{"formula": "potassium triniobate", "sg": "Cmcm", "case": "F dopant on an O site", "xc": "ML-r2SCAN with HSE06 band edges", "remark": "further charges may be stable", "(0/+1) thermodynamic transition level above the valence band edge [eV]": 3.75}
{"formula": "Hg0.5625Zn0.4375S0.6875Te0.3125/In0.875Al0.0625Ga0.0625Sb heterostructure on a (001) Al0.8125Ga0.1875Sb substrate", "xc": "ML-HSE06 with spin–orbit coupling", "remark": "this method failed a lab check", "valence band lineup (Hg0.5625Zn0.4375S0.6875Te0.3125 measured from In0.875Al0.0625Ga0.0625Sb) [eV]": -0.90}
{"formula": "Pd2As in contact with GaN (000-1)", "xc": "ML-r2SCAN with HSE06 band edges", "remark": "this method failed a lab check", "barrier height ΦBn [eV]": 2.19}
{"formula": "Ge2SbSe3", "sg": "P21/m", "xc": "ML-r2SCAN+rVV10", "unscreened plasma frequency [eV]": 2.16}